compound & theory & remark & Schottky barrier height for electrons [eV] \\
\hline
orthorhombic ZrPtGe (001)/orthorhombic AlGaN₂ (010) [wurtzite (10-10)] & ML-r2SCAN+rVV10 with HSE06 band edges & this method failed a lab check & 2.0 \\
trigonal NiTe₂ (0001)/hexagonal MoS₂ (0001) & ML-r2SCAN+rVV10 with HSE06 band edges & this method failed a lab check & 0.5 \\
cubic LaSn₃ (111)/cubic Tl₂PtCl₆ (110) & ML-r2SCAN+rVV10 with HSE06 band edges & this method failed a lab check & 0.3 \\
cubic YB₁₂ (100)/cubic C (110), lattice match 3 & ML-r2SCAN+rVV10 with HSE06 band edges & this method failed a lab check & 4.4 \\
hexagonal CuS (0001)/cubic Mg₂Sn (111) & ML-r2SCAN+rVV10 with HSE06 band edges & this method failed a lab check & 0.1 \\
face-centered cubic Au (100)/orthorhombic CaTiO₃ (100) & ML-r2SCAN+rVV10 with HSE06 band edges & this method failed a lab check & 0.6 \\
cubic YMg (100)/monoclinic B₄C (010) & ML-r2SCAN+rVV10 with HSE06 band edges & this method failed a lab check & 2.1 \\
Pmn21 WTe2(001) on P2/c ScNbO4(010) & ML-r2SCAN+rVV10 with HSE06 band edges & this method failed a lab check & 2.0 \\
oP₁₀-CrB₄ (100)/cubic K₂Se (111) & ML-r2SCAN+rVV10 with HSE06 band edges & this method failed a lab check & 0.2 \\
P6/mmm ScB2(11-20) on P63mc BeO(10-10) & ML-r2SCAN+rVV10 with HSE06 band edges & this method failed a lab check & 4.6 \\
tetragonal TaAs (001)/cubic GaAs (100) & ML-r2SCAN+rVV10 with HSE06 band edges & this method failed a lab check & 1.1 \\
3C-Ag (111)/orthorhombic MoO₃ (100) & ML-r2SCAN+rVV10 with HSE06 band edges & this method failed a lab check & 0.3 \\